These calculated values have been blurred a little, so none is exact

We ran approximate HSE on N on O's site next to interstitial Cu in α-quartz SiO2 [P3221] and found that its binding energy (positive if they attract) (between neutral defects) is 5.18 eV.
When C on Si's site next to Ge on Si's site in β-Si3N4 [P63/m] is calculated with approximate HSE, the binding energy (positive if they attract) (C_Si(-2) + Ge_Si(0) → C_Si–Ge_Si(-2)) is 0.35 eV.
When an Al–C defect pair (AlGa–CN) in wurtzite gallium nitride [P6<sub>3</sub>mc] is calculated with approximate HSE, the binding energy (positive if they attract) (Al_Ga(0) + C_N(-1) → Al_Ga–C_N(-1)) is -0.57 eV.
We ran approximate HSE on a Ge–vacancy defect pair (GeSi–VC) in 4H-silicon carbide and found that its binding energy (positive if they attract) (Ge_Si(0) + v_C(-2) → Ge_Si–v_C(-2)) is 0.23 eV.
When a hafnium–oxygen divacancy (VHf–VO) in hafnium silicate [I4<sub>1</sub>/amd] is calculated with approximate HSE (remark: v_Hf(-4) may not be converged), the binding energy (positive if they attract) (v_Hf(-4) + v_O(+1) → v_Hf–v_O(-3)) is 2.71 eV.
We ran approximate HSE on a N–vacancy defect pair (NS–VMo) in 2H-molybdenum disulfide [P6<sub>3</sub>/mmc] (remark: N_S–v_Mo(-1) can rearrange into a lower defect; N_S–v_Mo can rearrange into a lower defect) and found that its binding energy (positive if they attract) (N_S(0) + v_Mo(-1) → N_S–v_Mo(-1)) is 0.26 eV.
We ran approximate HSE on interstitial H next to interstitial N in wurtzite AlN [P63mc] and found that its binding energy (positive if they attract) (between neutral defects) is 3.58 eV.
When Ca on Zr's site next to Mg on Zr's site in monoclinic ZrO2 [P21/c] is calculated with approximate HSE (remark: the host may rearrange around Ca_Zr–Mg_Zr(0); the host may rearrange around Ca_Zr(0)), the binding energy (positive if they attract) (between neutral defects) is 0.45 eV.
When Sn on Si's site next to interstitial Cr in diamond cubic Si [Fd-3m] is calculated with approximate HSE, the binding energy (positive if they attract) (between neutral defects) is -0.26 eV.
We ran approximate HSE on a Ba–Y defect pair (BaHf–YHf) in monoclinic hafnium oxide (remark: Ba_Hf–Y_Hf(0) has rearranged away from the named sites; the host may rearrange around Ba_Hf–Y_Hf(0); the host may rearrange around Ba_Hf(+1); a lower state of Ba_Hf(+1) may be missing) and found that its binding energy (positive if they attract) (Ba_Hf(+1) + Y_Hf(-1) → Ba_Hf–Y_Hf(0)) is 0.64 eV.
We ran approximate HSE on a Ga–Sn defect pair (GaGe–SnGe) in α-germanium and found that its binding energy (positive if they attract) (between neutral defects) is 0.08 eV.
We ran approximate HSE on Zn on Ga's site next to a vacancy of O in InGaZnO4 [P2/m] (an ordered alloy) and found that its binding energy (positive if they attract) (Zn_Ga(-1) + v_O(0) → Zn_Ga–v_O(-1)) is 0.26 eV.
When a N–O defect pair (NB–ON) in h-boron nitride is calculated with approximate HSE, the binding energy (positive if they attract) (N_B(0) + O_N(+1) → N_B–O_N(+1)) is 0.77 eV.
We ran approximate HSE on Sc on Hf's site next to W on Hf's site in HfZrO4 [Pc] (an ordered alloy) and found that its binding energy (positive if they attract) (Sc_Hf(-1) + W_Hf(+1) → Sc_Hf–W_Hf(0)) is 0.33 eV.
We ran approximate HSE on an Ag–Na defect pair (AgCd–NaCd) in zinc-blende cadmium telluride and found that its binding energy (positive if they attract) (between neutral defects) is 0.34 eV.
When a Be–S defect pair (BeC–SC) in diamond (carbon) is calculated with approximate HSE, the binding energy (positive if they attract) (Fermi level at the conduction band's bottom) is 1.81 eV.
When Sn on In's site next to Ti on In's site in bixbyite In2O3 [Ia-3] is calculated with approximate HSE, the binding energy (positive if they attract) (between neutral defects) is -0.41 eV.
We ran approximate HSE on a P–P defect pair (PSi–PSi) in sinoite (disilicon dinitride oxide) and found that its binding energy (positive if they attract) (P_Si(+1) + P_Si(+1) → P_Si–P_Si(+2)) is -0.91 eV.
We ran approximate HSE on an As–Si defect pair (AsB–SiB) in cubic boron arsenide [F-43m] and found that its binding energy (positive if they attract) (As_B(0) + Si_B(+1) + e⁻ → As_B–Si_B(0)) is 0.01 eV.
We ran approximate HSE on a La–Cu defect pair (La<sub>Al</sub>–Cu<sub>i</sub>) in sapphire (alumina) and found that its binding energy (positive if they attract) (La_Al(0) + Cu_i(+3) → La_Al–Cu_i(+3)) is 0.63 eV.
We ran approximate HSE on an oxygen divacancy (VO–VO) in A-type lanthanum oxide and found that its binding energy (positive if they attract) (between neutral defects) is -0.61 eV.
When an Ag–N defect pair (AgZn–NO) in wurtzite zinc oxide [P6<sub>3</sub>mc] is calculated with approximate HSE, the binding energy (positive if they attract) (Ag_Zn(-1) + N_O(0) → Ag_Zn–N_O(-1)) is 0.58 eV.
When a Mg–vacancy defect pair (MgSc–VSc) in C-type scandium oxide is calculated with approximate HSE (remark: Mg_Sc–v_Sc(-4) may not be converged), the binding energy (positive if they attract) (Mg_Sc(-1) + v_Sc(-3) → Mg_Sc–v_Sc(-4)) is -1 eV.
When an O–H defect pair (O<sub>P</sub>–H<sub>i</sub>) in cubic gallium phosphide is calculated with approximate HSE, the binding energy (positive if they attract) (Fermi level at the valence band's top) is 0.76 eV.
We ran approximate HSE on a F–vacancy defect pair (FO–VGe) in α-quartz germanium dioxide (remark: F_O–v_Ge(+1) can rearrange into a lower defect; F_O–v_Ge can rearrange into a lower defect; v_Ge can rearrange into a lower defect) and found that its binding energy (positive if they attract) (F_O(+1) + v_Ge(0) → F_O–v_Ge(+1)) is 2.59 eV.
We ran approximate HSE on a Ge–N defect pair (GeGa–NO) in β-gallium oxide [C2/m] and found that its binding energy (positive if they attract) (Ge_Ga(+1) + N_O(-1) → Ge_Ga–N_O(0)) is 0.93 eV.
We ran approximate HSE on a Sc–vacancy defect pair (ScCe–VO) in ceria (CeO<sub>2</sub>) (remark: a lower state of Sc_Ce–v_O(0) may be missing; a lower state of v_O(+1) may be missing) and found that its binding energy (positive if they attract) (Sc_Ce(-1) + v_O(+1) → Sc_Ce–v_O(0)) is 0.49 eV.
When Si on Al's site next to a vacancy of Al in rhombohedral LaAlO3 [R-3c] is calculated with approximate HSE (remark: the host may rearrange around Si_Al–v_Al(+2); the host may rearrange around v_Al(+2); a lower state of v_Al(+2) may be missing), the binding energy (positive if they attract) (Fermi level at the valence band's top) is -0.28 eV.
When a Ga–N defect pair (GaAs–NAs) in zinc-blende gallium arsenide [F-43m] is calculated with approximate HSE, the binding energy (positive if they attract) (Ga_As(+1) + N_As(0) → Ga_As–N_As(+1)) is 0.23 eV.
When a Zn–vacancy defect pair (ZnGa–VGa) in zinc-blende gallium antimonide [F-43m] is calculated with approximate HSE, the binding energy (positive if they attract) (Zn_Ga(-1) + v_Ga(-3) → Zn_Ga–v_Ga(-4)) is -0.41 eV.